* ZnAu8 (I4/mmm): ML-r²SCAN ε2^inter(5 eV) 4.6